amorphous boron germanium lutetium oxide (B0.55Ge0.34Lu0.11O1.67)
functional: ML-r²SCAN
remark: a learned potential made the glass
static dielectric constant: 5.8

amorphous Cu61La25Al14 oxide
functional: ML-r²SCAN
remark: a learned potential made the glass
static dielectric constant: 16

a-Si-Ti-S (33 at.% Ti and 30 at.% S, balance Si)
functional: ML-r²SCAN
remark: a learned potential made the glass
static dielectric constant: 19

amorphous indium tin aluminum oxide (In0.59Sn0.23Al0.18O1.615)
functional: ML-r²SCAN
remark: a learned potential made the glass
static dielectric constant: 15

a-Al-Na-O (cation ratio Al:Na = 96:4)
functional: ML-r²SCAN
remark: a learned potential made the glass
static dielectric constant: 8

amorphous tin gallium zirconium oxide (Sn0.54Ga0.38Zr0.08O1.81)
functional: ML-r²SCAN
remark: a learned potential made the glass
static dielectric constant: 14

a-As-Te-Mg (33 at.% Te and 16 at.% Mg, balance As)
functional: ML-r²SCAN
remark: a learned potential made the glass
static dielectric constant: 19

a-Se-Ge-S (28 at.% Ge and 28 at.% S, balance Se)
functional: ML-r²SCAN
remark: a learned potential made the glass
static dielectric constant: 6.7

amorphous hafnium lanthanum tantalum barium oxide (Hf0.44La0.25Ta0.21Ba0.1O1.88)
functional: ML-r²SCAN
remark: a learned potential made the glass
static dielectric constant: 19

amorphous aluminum hafnium titanium strontium oxide (Al0.32Hf0.32Ti0.27Sr0.09O1.75)
functional: ML-r²SCAN
remark: a learned potential made the glass
static dielectric constant: 16

a-GeBNaON (30.6 at.% Ge, 9 at.% B, 5.4 at.% Na, 9.9 at.% O and 45.1 at.% N)
functional: ML-r²SCAN
remark: a learned potential made the glass
static dielectric constant: 10

amorphous tantalum lanthanum silicon zirconium oxide (Ta0.43La0.29Si0.17Zr0.11O2.07)
functional: ML-r²SCAN
remark: a learned potential made the glass
static dielectric constant: 18

a-SiCaAlON (22.6 at.% Si, 16.9 at.% Ca, 4.9 at.% Al, 27.8 at.% O and 27.8 at.% N)
functional: ML-r²SCAN
remark: a learned potential made the glass
static dielectric constant: 11

amorphous germanium titanium bismuth oxide (Ge0.51Ti0.39Bi0.1O1.95)
functional: ML-r²SCAN
remark: a learned potential made the glass
static dielectric constant: 13

a-Se-Ga-Sn (19 at.% Ga and 10 at.% Sn, balance Se)
functional: ML-r²SCAN
remark: a learned potential made the glass
static dielectric constant: 13

amorphous As24Sb17In59
functional: ML-r²SCAN
remark: a learned potential made the glass
static dielectric constant: 29

amorphous hafnium zinc tungsten oxide (Hf0.7Zn0.23W0.07O1.84)
functional: ML-r²SCAN
remark: a learned potential made the glass
static dielectric constant: 18

amorphous Si84C10N6 at 2.320 g/cm³
functional: ML-r²SCAN
remark: a learned potential made the glass
static dielectric constant: 17

amorphous TiO2–ZrO2–Nb2O5 (56.1 mol% TiO2, 38.1 mol% ZrO2, 5.8 mol% Nb2O5)
functional: ML-r²SCAN
remark: a learned potential made the glass
static dielectric constant: 27

a-Ge-Te-Si-Sb (21 at.% Te, 14 at.% Si and 12 at.% Sb, balance Ge)
functional: ML-r²SCAN
remark: a learned potential made the glass
static dielectric constant: 24

amorphous zirconium phosphorus oxide (Zr0.68P0.32O2.16)
functional: ML-r²SCAN
remark: a learned potential made the glass
static dielectric constant: 15

amorphous Ge38Se38Te24
functional: ML-r²SCAN
remark: a learned potential made the glass
static dielectric constant: 16

a-Si-Zn-O (cation ratio Si:Zn = 96:4)
functional: ML-r²SCAN
remark: a learned potential made the glass
static dielectric constant: 3.9

amorphous zinc germanium tungsten gallium oxide (Zn0.49Ge0.35W0.09Ga0.07O1.565)
functional: ML-r²SCAN
remark: a learned potential made the glass
static dielectric constant: 11

amorphous Ti62Al38 oxide
functional: ML-r²SCAN
remark: a learned potential made the glass
static dielectric constant: 20

amorphous tantalum titanium barium aluminum oxide (Ta0.39Ti0.3Ba0.21Al0.1O1.935)
functional: ML-r²SCAN
remark: a learned potential made the glass
static dielectric constant: 18

a-As-Sb-Te-Sn (34 at.% Sb, 20 at.% Te and 10 at.% Sn, balance As)
functional: ML-r²SCAN
remark: a learned potential made the glass
static dielectric constant: 39

a-Ge-Se-As-Ta (17 at.% Se, 16 at.% As and 10 at.% Ta, balance Ge)
functional: ML-r²SCAN
remark: a learned potential made the glass
static dielectric constant: 22

a-Sn-Hf-O (cation ratio Sn:Hf = 73:27)
functional: ML-r²SCAN
remark: a learned potential made the glass
static dielectric constant: 16

amorphous titanium silicon tantalum oxide (Ti0.5Si0.41Ta0.09O2.045)
functional: ML-r²SCAN
remark: a learned potential made the glass
static dielectric constant: 11

amorphous aluminum barium oxide (Al0.57Ba0.43O1.285)
functional: ML-r²SCAN
remark: a learned potential made the glass
static dielectric constant: 12

amorphous gallium zinc tin oxide (Ga0.43Zn0.35Sn0.22O1.435)
functional: ML-r²SCAN
remark: a learned potential made the glass
static dielectric constant: 13